Estimated by a model fitted to DFT

| Compound | Functional | Remark | Interface separation energy [J/m2] |
|---|---|---|---|
| Cmcm NbB(010)/I4_1/amd YSi2(103) interface | ML-predicted r²SCAN+rVV10 | - | 3.86 |
| P6_3/mmc Ti2GaN(10-11)/Fm-3m InTe(100) interface | ML-predicted r²SCAN+rVV10 | - | 1.54 |
| P4/nmm ZrSiS(001) on Pm-3m LiTl(110) | ML-predicted r²SCAN+rVV10 | - | 0.79 |
| P6_3/mmc WB2(0001)/P4/nmm HfSiS(001) interface | ML-predicted r²SCAN+rVV10 | - | 2.49 |
| C2/m CuAl(10-1)/Fm-3m Al(110) interface | ML-predicted r²SCAN+rVV10 | - | 2.45 |
| P63/mmc Ta2AlC(0001) on Fm-3m YSe(100) | ML-predicted r²SCAN+rVV10 | - | 2.17 |
| I4_1md NbP(101)/P-3m1 MgCl2(0001) interface | ML-predicted r²SCAN+rVV10 | this method failed a lab check: work of separation | 0.24 |
| Pm-3n Nb3Pt(110)/R-3m LaSb5O12(10-14) interface | ML-predicted r²SCAN+rVV10 | this method failed a lab check: work of separation | 4.31 |
| Fd-3m Ca2Ta2O7(110) on Pnma SrSnO3(001) | ML-predicted r²SCAN+rVV10 | - | 1.15 |
| Cmcm BaPd(111)/Pm-3m LaPd3(100) interface | ML-predicted r²SCAN+rVV10 | - | 2.33 |
| P63mc MoN(10-10) on Fm-3m Fe3Si(100) | ML-predicted r²SCAN+rVV10 | - | 4.64 |
| I4_1md NbP(101)/P4_12_12 Ti5Si4(100) interface | ML-predicted r²SCAN+rVV10 | - | 3.91 |